Surrogate-model predictions

| crystal | functional | remark | work of separation [J/m²] |
|---|---|---|---|
| C-terminated Ti3AlC(001) (antiperovskite structure)/W(110) interface | ML-estimated r2SCAN+rVV10 | this method has passed no lab check, and failed one on pairs that react | 4.71 |
| tetragonal FeNi(001) on cubic Cs2PbCl6(100) | ML-estimated r2SCAN+rVV10 | this method failed a lab check: work of separation | 0.49 |
| Pm-3m VTc(110) on Fm-3m LaN(100) | ML-estimated r2SCAN+rVV10 | this method failed a lab check: work of separation | 2.07 |
| R-3 ZnPtF6(01-12) on C2/c BiO2(11-1) | ML-estimated r2SCAN+rVV10 | - | 0.23 |